A machine-learned model estimated all of the following values to approximate the stated functional; they are not calculations or measurements. Some random noise has been added.

The surrogate HSE06 functional places the cluster binding energy (isolated neutral vacancy and dopants minus the neutral cluster) for the Ga3ZnV cluster in Ge (Fd-3m) at 3.0 eV.
In this work, the interstitial binding energy (relative to the existing neutral cluster and a distant neutral interstitial, positive if bound) for a single Zr interstitial attached to a vacancy whose nearest neighbours include one Zn in Si (Fd-3m) at the surrogate HSE06 level is 3.33 eV.
For a complex of the Fe-on-Si substitution and the In-on-Si substitution at nearest-neighbour separation in SiGe, the neutral-pair binding energy (positive when the pair is more stable than its separate neutral parts) at the surrogate HSE06 level of theory is about 0.5 eV.
Note that the surrogate HSE06 pairing energy (isolated neutral defects minus neutral pair, positive if bound) for an interstitial Ru atom and one Ti atom in an interstitial position in adjacent positions in the germanium lattice is 2.1 eV.
Property: defect binding energy (pair and separate parts all uncharged, positive means bound); system: a substitutional Cd atom and Sb substituting for Si in adjacent positions in the Si lattice; surrogate HSE06 value: 1.4 eV.
For a system consisting of the vacancy-dopant cluster NS3V in germanium (remark: all defects neutral), the surrogate HSE06 total cluster binding energy is 8.18 eV.
Property: binding energy of the added interstitial; system: Ge containing an extra Ag atom between lattice sites attached to a vacant site bordered by two C in substitutional positions (remark: all defects neutral); surrogate HSE06 value: 4.12 eV.
Applied to the Zn interstitial in the first coordination shell of the Au_i defect in SiGe, surrogate HSE06 gives the binding energy (neutral pair relative to its separate neutral parts, positive if bound) as 1.3 eV.
Entry for the Pt_Ge substitutional defect paired with the Zr interstitial at nearest-neighbour distance in SiGe, ordered as zinc blende (the real alloy is random): surrogate HSE06 neutral-pair binding energy (positive when the pair is more stable than its separate neutral parts) = 2.0 eV.
